Neural-network predictions for real and hypothetical materials (not calculations).

Zr on Nb's site in NbS2ICl [P-1] was studied in an ML model of the study of a defect (r2SCAN+rVV10, against HSE06's band edges) (remark: further charges may be stable), where its energy of formation of the defect with the Fermi energy at the gap centre, in the growth limit that favours it equals 0.5 eV.
Within ML-r²SCAN, tetragonal Zr15Ga12Os18Pd10 [I4_1/amd] is found to have a shear modulus of 97 GPa.
Nb3Ir/a-SiO2 was studied in ML-r²SCAN (remark: a learned potential made the glass), where its unrelaxed work of separation equals 2.0 J/m².
a (100)-oriented monoclinic La2AlRhO6 surface [P2_1/c] (from the bulk band edges) was studied in ML-HSE, where its IP equals 5.5 eV.
tetragonal Ag6SbAsO8 [I-4m2] was studied in ML-r2SCAN+rVV10, where its bulk modulus B_0 equals 92 GPa.
Within ML-r2SCAN with HSE06 band edges, a Hg monovacancy in tetragonal MgHgZn2S4 [I-42m] (in the growth that favours it most) (remark: further charges may be stable) is found to have an energy of defect formation with the Fermi level at the gap centre of 1.8 eV.
triclinic Cu2MgSiTe3Se [P1] was studied in ML-r²SCAN, where its shear modulus equals 24 GPa.
Within ML-r²SCAN, cubic RbCeRuH6 [F-43m] is found to have an electron effective mass of 14 mₑ.